Estimated by a model fitted to DFT

| compound | space group | case | theory | remark | result |
|---|---|---|---|---|---|
| wurtzite AlN | P63mc | Na on Al's site next to interstitial Li | ML-HSE06 | - | binding energy (positive if they attract) (Na_Al(-1) + Li_i(+1) → Na_Al–Li_i(0)) 1.2 eV |
| gallium nitride | - | defect pair of a substitutional chlorine impurity at the nitrogen site and antisite gallium on the nitrogen sublattice (Cl_N–Ga_N) | ML-estimated HSE06 | - | binding energy (positive if they attract) (Cl_N(+2) + Ga_N(-1) → Cl_N–Ga_N(+1)) 0.98 eV |
| silicon | - | defect pair of a fluorine interstitial defect and a lithium interstitial defect (F_i–Li_i) | ML-estimated HSE06 | - | binding energy (positive if they attract) (F_i(+1) + Li_i(+1) → F_i–Li_i(+2)) -0.14 eV |
| hexagonal tungsten diselenide | P63/mmc, No. 194 | Pd_i diffusion, bulk 2H, charge state +2 | estimated HSE06 | - | migration barrier 1.14 eV |
| trigonal germania | P3121, No. 152 | B_i diffusion, α-quartz, charge state +3 | estimated r²SCAN | - | migration barrier 0.75 eV |
| monoclinic hafnia | - | defect pair of a substitutional silver impurity at the hafnium site and a nitrogen interstitial defect (Ag_Hf–N_i) | ML-estimated HSE06 | - | binding energy (positive if they attract) (Ag_Hf(-3) + N_i(+1) → Ag_Hf–N_i(-2)) 1.83 eV |
| monoclinic gallium(III) oxide | - | defect pair of a substitutional lutetium impurity at the gallium site and a fluorine interstitial defect (Lu_Ga–F_i) | estimated HSE06 | - | binding energy (positive if they attract) (Fermi level at the host's own trapped hole's level) 0.48 eV |
| bixbyite indium(III) oxide | - | defect pair of a substitutional beryllium impurity at the indium site and a copper interstitial defect (Be_In–Cu_i) | surrogate HSE06 | - | binding energy (positive if they attract) (Fermi level at the host's own trapped hole's level) 0.77 eV |
| zinc-blende GaAs | F-43m | Ge on Ga's site next to interstitial Li | ML-predicted HSE06 | - | binding energy (positive if they attract) (Ge_Ga(+1) + Li_i(+1) + 2 e⁻ → Ge_Ga–Li_i(0)) -0.08 eV |
| A-lanthana | - | defect pair of a substitutional arsenic impurity at the lanthanum site and a substitutional carbon impurity at the oxygen site (As_La–C_O) | ML-predicted HSE06 | - | binding energy (positive if they attract) (As_La(+2) + C_O(+6) → As_La–C_O(+8)) 0 eV |
| SiC | F-43m | Sn migration by the vacancy mechanism, 3C, on C's site, paired with a vacancy of C, charge -2 | ML-predicted r²SCAN | - | migration barrier 5.33 eV |
| monoclinic HZO | Pc, No. 7 | defect pair of a substitutional iron impurity at the hafnium site and a zirconium interstitial (Fe_Hf–Zr_i), an ordered alloy | surrogate HSE06 | - | binding energy (positive if they attract) (Fe_Hf(-2) + Zr_i(0) → Fe_Hf–Zr_i(-2)) 1.52 eV |
| ZrO2 | P21/c | Au migration by the interstitial mechanism, monoclinic, charge +2 | ML-estimated r²SCAN | - | migration barrier 3.21 eV |
| α-quartz silica | P3221, No. 154 | defect pair of a substitutional zirconium impurity at the silicon site and a nitrogen interstitial defect (Zr_Si–N_i) | ML-HSE06 | - | binding energy (positive if they attract) (between neutral defects) 0.42 eV |
| anatase (titanium dioxide) | - | defect pair of a substitutional fluorine impurity at the oxygen site and a substitutional tin impurity at the titanium site (F_O–Sn_Ti) | ML-HSE06 | - | binding energy (positive if they attract) (between neutral defects) -0.03 eV |
| α-Al2O3 | R-3c | Ni on Al's site next to Y on Al's site | ML-estimated HSE06 | shallow levels aren't counted | transition level above valence band (0/-1) 2.17 eV |